| Crystal | Symmetry | Theory | Result |
|---|---|---|---|
| Co5Fe2B4 | R3m | ML-DFT (r2SCAN) | resistivity–mean free path product along the best axis 12.9 ×10⁻¹⁶ Ω m² |
| Ni8GaAs8F7 | P-43m, no. 215 | ML-DFT (r2SCAN) | spin polarization at the Fermi level -2 % |